A fitted model's guesses for materials that may not exist (not calculations)

Calculations on the monolayer α-In2Se3 (tetrahedral In down)/Ir(111) interface with ML-r2SCAN+rVV10 yield an unrelaxed work of separation W_sep of 0.91 J m-2. Calculations on monolayer WSSe (S side down) on HfSiS with ML-r2SCAN+rVV10 yield an unrelaxed work of separation W_sep of 0.29 J m-2.